Machine-learned estimates follow: all values approximate what the named method would give, and none is a calculation or measurement. Some random noise has been added.

Evaluating the binding energy E_b (neutral defects, positive if bound) for Pt on Si's site next to interstitial B in diamond cubic Si (Fd-3m) with estimated HSE gives about 2.2 eV.
Estimated HSE E$_b$ (energy released on pairing) for neutral pair from neutral constituents for an oxygen interstitial neighboring calcium substituting for germanium in zincblende SiGe (ordered alloy phase): about 1.8 eV.
Going by estimated HSE, the interstitial trapping energy (energy before capture minus energy after, neutral charge states throughout) for the vacancy-dopant cluster Ge3V in diamond cubic silicon after capturing an extra manganese atom between lattice sites should be 3.4 eV.
For a Pd<sub>i</sub>-Au<sub>i</sub> pair in diamond-cubic germanium, the estimated HSE E<sub>b</sub> (energy released on pairing) for neutral pair from neutral constituents is about 0.8 eV.
In the estimated HSE description of the complex formed when one platinum atom in an interstitial position joins a vacant site bordered by three S in substitutional positions in α-Ge, the interstitial trapping energy (energy before capture minus energy after, neutral charge states throughout) is about 2.19 eV.
Density functional theory with estimated HSE puts the pair binding energy for neutral defects (isolated defects minus complex) for an Ag–Sn defect pair (Ag(i)–Sn(Ge)) in α-Ge at 0.1 eV.
Q: What is the estimated HSE binding energy for neutral defects (isolated defects minus complex) for a Ta interstitial adjacent to a Ta atom occupying a Si lattice site in zinc-blende Si0.5Ge0.5 (an ordered alloy)? A: 2.0 eV.
The complex binding energy for neutral defects (positive if bound) that estimated HSE assigns to the N_{Si}-H_{i} complex in zinc blende Si0.5Ge0.5 (F-43m, long-range-ordered alloy) is about 2.2 eV.
According to estimated HSE, the interstitial binding energy (relative to the existing neutral cluster and a distant neutral interstitial, positive if bound) for the manganese interstitial attached to a vacancy with one Al on neighbouring lattice sites in diamond cubic Si equals 2.6 eV.
The estimated HSE data give the binding energy (neutral pair from neutral constituents, positive = bound) for a complex of bromine at a substitutional site and palladium at a substitutional site in diamond cubic elemental silicon as 2.24 eV.
Method: estimated HSE; property: association energy for neutral pair from neutral constituents (energy released on pairing); structure: the Auᵢ–Re_Si pair in zinc-blende Si₀.₅Ge₀.₅ (alloy in an ordered configuration); value: 1.3 eV.
Modelling the vacancy-dopant cluster TeS2V in α-germanium with estimated HSE, one finds that the total binding energy (energy released on assembling the neutral cluster from isolated neutral defects) is about 6.7 eV.
In the case of a scandium–niobium defect pair (Sc_Ge–Nb_i) in zinc-blende Si0.5Ge0.5 (long-range-ordered alloy), the binding energy (neutral pair from neutral constituents, positive = bound) from estimated HSE is about 1.8 eV.
The estimated HSE result for the E_bind for neutral defects (energy cost of separating the pair) of Ca on Ge's site next to Sc on Si's site in zinc-blende SiGe (F-43m, an ordered alloy) is about 2.7 eV.
